Estimates for ideal, clean interfaces

With estimated r2SCAN+rVV10, we obtain for VP(10-10)/LaCuO2(01-12) (remark: this method failed a lab check: work of separation) a work per unit area to separate the interface into two free surfaces of 1.19 J m-2.
With estimated r2SCAN+rVV10, we obtain for AlInN2(010) [wurtzite (10-10)]/CaZrO3(100) a work per unit area to separate the interface into two free surfaces of 1.9 J m-2.
With estimated r2SCAN+rVV10, we obtain for Fe(110)/ScPO4(110) (remark: this method failed a lab check: work of separation) a work per unit area to separate the interface into two free surfaces of 1.01 J m-2.
With estimated r2SCAN+rVV10, we obtain for Fm-3m SrS(100) on I-42d CdSiAs2(101) a work per unit area to separate the interface into two free surfaces of 0.36 J m-2.
With estimated r2SCAN+rVV10, we obtain for CaSb2O6(11-20)/Ca2Sn(100) a work per unit area to separate the interface into two free surfaces of 2.32 J m-2.
With estimated r2SCAN+rVV10, we obtain for I4/mmm NbGa3(001) on Pnma Ba3GeO(010) (remark: this method failed a lab check: work of separation) a work per unit area to separate the interface into two free surfaces of 1.04 J m-2.
Calculations on HfGe2(010)/HoTl(111) with estimated r2SCAN+rVV10 yield a work per unit area to separate the interface into two free surfaces of 2.32 J m-2.
Calculations on Nb5Se4(110)/Ni3Si(110) with estimated r2SCAN+rVV10 yield a work per unit area to separate the interface into two free surfaces of 2.45 J m-2.